{"compound": "C26H30Y12O8", "space_group": "P-1", "method": "ML-r²SCAN", "non-SOC r2SCAN band gap [eV]": 1.26}
{"compound": "C5H5GeAs2O4", "space_group": "C2/c", "method": "ML-r2SCAN+rVV10 shifted to the HSE06 gap", "threshold energy for direct absorption of 10 per micrometer [eV]": 4.53}
{"compound": "Y₆Si₂AgAuSe₁₄", "space_group": "P6₃", "method": "ML-r²SCAN", "m*_DOS,h [m_0]": 3.16}
{"compound": "Mg2Cu3O6", "space_group": "P4212", "method": "ML-r²SCAN", "net magnetization [T]": 0.058}
{"compound": "La₄Co₃BO₁₂", "space_group": "P-1", "method": "ML-r2SCAN+U", "magnon band width [meV]": 103}
{"compound": "Hf2GeF11", "space_group": "Ibam", "method": "ML-r²SCAN", "c-axis hole effective mass [m_0]": 7.4}
{"compound": "Ni₃PdO", "space_group": "Pm-3m", "method": "ML-r²SCAN", "square root of the mean-square Fermi velocity [×10⁵ m/s]": 2.56}
{"compound": "Be₄Nb₄CrCo₆Sn₂", "space_group": "P4₂/mnm", "method": "ML-r²SCAN", "Poisson's coefficient ν": 0.253}
{"compound": "YSF (yttrium sulfide fluoride)", "space_group": "P4/nmm", "system": "nitrogen replacing sulfur (N_S), at the allowed chemical potentials that minimize its formation energy", "method": "ML-r2SCAN with HSE06 band edges", "remark": "further charges may be stable", "formation energy in the +2 charge state with the Fermi level at the valence band maximum [eV]": 0.95}
{"compound": "CaCo₃(CO₃)₄", "space_group": "P1", "method": "ML-r2SCAN+U", "splitting between the top valence band and the next same-spin band [eV]": 0.080}
{"compound": "Cd₂(OH)₃Br", "space_group": "Pnma", "method": "ML-r²SCAN", "valence-band separation Ev1 − Ev2 [eV]": 0.003}
{"compound": "Zn₂GeSiP₄", "space_group": "I-4", "system": "iron replacing zinc (Fe_Zn), at the allowed chemical potentials that minimize its formation energy", "method": "ML-r2SCAN with HSE06 band edges", "remark": "further charges may be stable", "formation energy in the +1 charge state with the Fermi level at the valence band maximum [eV]": 0.87}
{"compound": "RbPt2IrSe6", "space_group": "C2/m", "method": "ML-r2SCAN+rVV10", "DOS effective mass md* of the conduction band [m_0]": 1.36}
{"compound": "CdCo₄HgS₈", "space_group": "Fd-3m", "method": "ML-r²SCAN", "spacing of the two lowest conduction bands in the spin channel of the CBM [eV]": 0.07}
{"compound": "Cs₅In₂Ga₃S₁₅", "space_group": "P1", "method": "ML-HSE06", "predicted Eg^dir [eV]": 3.35}
{"compound": "Co₃Au₂Ge₂", "space_group": "R-3m", "method": "ML-r2SCAN+rVV10", "volume [A^3/atom]": 13.7}